Calculated results with some random noise added

| formula | space group | system | functional | remark | migration barrier (in all three dimensions) [eV] |
|---|---|---|---|---|---|
| diamond-cubic carbon | Fd-3m | diffusion of C-site O via C vacancies, 1- charge state, unpaired electrons: 3 | approximate r2SCAN meta-GGA | The lowest form's or the saddle's largest moves, in the smaller cell and then in HSE06, add up to over 0.8 Å, so HSE06's value is less sure; If the spin changes on the way, to 1 unpaired electrons, the barrier in r2SCAN could be as low as 4.81 eV; If the spin changes on the way, to 1 unpaired electrons, the barrier in HSE06 could be as low as 5.16 eV | 4.97 |